Machine-learning estimates for materials that may not exist:

ML-r2SCAN run on La5Ge3 (I4/mcm) (remark: without LO-TO splitting) finished: highest phonon wavenumber at q = 0 (without LO–TO splitting) = 158 cm⁻¹
ML-HSE06 run on Ca3ZnO4 (P63mc), Cr at the Ca position (remark: further charges may be stable) finished: (0/-1) charge transition level above the VBM = 3.84 eV
ML-r2SCAN run on a-Zr0.39Hf0.34Si0.22Ge0.05O2 (remark: a learned potential made the glass) finished: static relative permittivity = 15.4
ML-r2SCAN run on NbPdAl (F-43m), Nb_Al–Al_Nb double antisite, charge: 0 finished: site-exchange energy for two neighboring atoms = 2.24 eV
ML-r2SCAN run on Pd5Cu2Ag5 (C2/m) finished: plasma energy ħω_p = 5.69 eV
ML-r2SCAN run on SrMo2Os2 (I4/mmm) finished: formation energy per atom = 0.14 eV atom⁻¹
ML-r2SCAN run on Li4Hf5O12 (C2/c), (001) surface finished: surface energy σ = 0.94 J/m2
ML-r2SCAN run on MgCuAg3Pt (F-43m) finished: plasma energy ħω_p = 6.56 eV
ML-r²SCAN with HSE06's shift run on amorphous silicon yttrium oxynitride (Y/(Si+Y) = 0.42, N/(N+O) = 0.39) (remark: a learned potential made the glass; this method failed a lab check) finished: estimated Tauc bandgap Eg = 4.58 eV
ML-r2SCAN run on RbHf4O6 (Cmc21), neutral O vacancy, O-rich finished: formation energy E_f = 6.21 eV
ML-r2SCAN run on β-Ga2O3(100) with a HfSi2 overlayer finished: energy per unit interface area = -2.05 J/m2
ML-r²SCAN+rVV10 run on MgCdS2 (R3m), temperature: 300 finished: isotopically pure average lattice thermal conductivity at 300 K (r2SCAN, BTE) = 11.9 W/m·K